# Neural-network predictions for possibly hypothetical materials (not simulated directly)

Calculations on GdScGe$_2$O$_7$ (P2$_1$/c, monoclinic) (temperature: 300) with ML-DFT-r2SCAN yield a mean lattice thermal conductivity with one isotope of each element at 300 K by the Boltzmann equation in r2SCAN of 4.2 W/(m K).
Calculations on ordered Cs$_2$BeSn$_{0.5}$Ge$_{0.5}$Te$_4$ (F222, orthorhombic) with ML-r2SCAN+rVV10 yield a mean lattice thermal conductivity with one isotope of each element at 300 K by the Boltzmann equation in r2SCAN of 0.39 W/(m K).
Calculations on MgCo$_2$SnO$_6$ (R3, rhombohedral) (at 300 K) with ML-DFT-r2SCAN yield an isotopically pure lattice thermal conductivity of 22.1 W/(m K).
With ML-DFT-r2SCAN, we obtain for CuH$_{26}$C$_{28}$N$_5$Cl$_3$O$_{11}$ (P-1, triclinic) (temperature: 300) a mean lattice thermal conductivity with one isotope of each element at 300 K by the Boltzmann equation in r2SCAN of 1.47 W/(m K).
With ML-DFT-r2SCAN, we obtain for Y$_2$TiZn$_3$Ga$_3$N$_3$O$_{10}$ (P2$_1$/m, monoclinic) (temperature: 300) a mean lattice thermal conductivity with one isotope of each element at 300 K by the Boltzmann equation in r2SCAN of 6.2 W/(m K).
With ML-DFT-r2SCAN, we obtain for Sr$_2$LaPaN$_4$ (P2/m, monoclinic) a mean lattice thermal conductivity with one isotope of each element at 300 K by the Boltzmann equation in r2SCAN of 4.5 W/(m K).
With ML-DFT-r2SCAN, we obtain for apatite-type Ba$_5$V$_3$O$_{12}$F (at 300 K) an isotopically pure lattice thermal conductivity of 1.19 W/(m K).
Calculations on H$_2$MgGa$_2$Se$_5$ (Cm, monoclinic) (at 300 K) with ML-DFT-r2SCAN yield an isotopically pure lattice thermal conductivity of 4.3 W/(m K).
With ML-r2SCAN+U, we obtain for Co$_2$(AsO$_4$)F (P2$_1$/m, monoclinic) (at 300 K) an isotopically pure lattice thermal conductivity of 6.0 W/(m K).
Calculations on C$_{17}$H$_{15}$BrO (C2, monoclinic) (at 300 K) with ML-DFT-r2SCAN yield an isotopically pure lattice thermal conductivity of 1.33 W/(m K).
With ML-r2SCAN+rVV10, we obtain for Na$_3$U$_2$Cl$_9$ (P6$_3$/mmc, hexagonal) (at 300 K) an isotopically pure lattice thermal conductivity of 0.69 W/(m K).
With ML-r2SCAN+U, we obtain for BaLa$_2$As$_2$O$_7$ (I4/mmm, tetragonal) (at 300 K) an isotopically pure lattice thermal conductivity of 2.28 W/(m K).
With ML-DFT-r2SCAN, we obtain for samarium disilicate (Sm$_2$Si$_2$O$_7$) (C2/m, monoclinic) (at 300 K) an isotopically pure lattice thermal conductivity of 5.8 W/(m K).
With ML-r2SCAN+rVV10, we obtain for Rb$_2$B$_{28}$H$_2$Se$_{11}$ (P6$_3$22, hexagonal) (at 300 K) an isotopically pure lattice thermal conductivity of 8.7 W/(m K).
With ML-DFT-r2SCAN, we obtain for GaAlCO (P63mc) (at 300 K) an isotopically pure lattice thermal conductivity of 59 W/(m K).
With ML-DFT-r2SCAN, we obtain for GaGeAsTe (R3m, rhombohedral) (at 300 K) an isotopically pure lattice thermal conductivity of 16.5 W/(m K).
Calculations on CaMnZnP$_2$ (P2$_1$/c, monoclinic) with ML-DFT-r2SCAN yield a mean lattice thermal conductivity with one isotope of each element at 300 K by the Boltzmann equation in r2SCAN of 4.8 W/(m K).
Calculations on Cs4SnS4 (P-43n) with ML-r2SCAN+rVV10 yield a mean lattice thermal conductivity with one isotope of each element at 300 K by the Boltzmann equation in r2SCAN of 0.43 W/(m K).
With ML-DFT-r2SCAN, we obtain for RbSrTiNbO$_6$ (Cm, monoclinic) (at 300 K) an isotopically pure lattice thermal conductivity of 3.4 W/(m K).
With ML-r2SCAN+rVV10, we obtain for SrScAgTe$_2$S (Cmcm, orthorhombic) (at 300 K) an isotopically pure lattice thermal conductivity of 1.53 W/(m K).
Calculations on VP$_2$O$_7$ (P2$_1$, monoclinic) (at 300 K) with ML-r2SCAN+U yield an isotopically pure lattice thermal conductivity of 3.5 W/(m K).
Calculations on TlInTeO$_6$ (C2/m, monoclinic) (at 300 K) with ML-DFT-r2SCAN yield an isotopically pure lattice thermal conductivity of 6.7 W/(m K).
Calculations on Na2CdS2 (Ibam) (at 300 K) with ML-r2SCAN+rVV10 yield an isotopically pure lattice thermal conductivity of 1.09 W/(m K).
With ML-r2SCAN+U, we obtain for MoMg3O7 (P-1) (at 300 K) an isotopically pure lattice thermal conductivity of 3.12 W/(m K).
Calculations on BaCa$_2$MgSi$_2$O$_8$ (P-3m1, trigonal) (at 300 K) with ML-DFT-r2SCAN yield an isotopically pure lattice thermal conductivity of 3.3 W/(m K).
Calculations on CrSb2O6 (C2/c) (at 300 K) with ML-r2SCAN+U yield an isotopically pure lattice thermal conductivity of 7.0 W/(m K).
With ML-DFT-r2SCAN, we obtain for Sr5Sb2O2 (C2/m) (temperature: 300) a mean lattice thermal conductivity with one isotope of each element at 300 K by the Boltzmann equation in r2SCAN of 1.42 W/(m K).
Calculations on Cs2Ni3F8 (C2/m) (at 300 K) with ML-r2SCAN+U yield an isotopically pure lattice thermal conductivity of 2.00 W/(m K).
With ML-DFT-r2SCAN, we obtain for magnesium tin nitride (MgSnN$_2$) (I-42d, tetragonal) (at 300 K) an isotopically pure lattice thermal conductivity of 56 W/(m K).
Calculations on Sr$_6$N$_3$Cl$_2$Br (P-3m1, trigonal) with ML-DFT-r2SCAN yield a mean lattice thermal conductivity with one isotope of each element at 300 K by the Boltzmann equation in r2SCAN of 3.08 W/(m K).
Calculations on CsCdIBr$_2$ (P4/mmm, tetragonal) (temperature: 300) with ML-r2SCAN+rVV10 yield a mean lattice thermal conductivity with one isotope of each element at 300 K by the Boltzmann equation in r2SCAN of 0.65 W/(m K).
With ML-DFT-r2SCAN, we obtain for Ba$_4$Ge$_5$PN$_{11}$ (Pmn2$_1$, orthorhombic) (at 300 K) an isotopically pure lattice thermal conductivity of 3.5 W/(m K).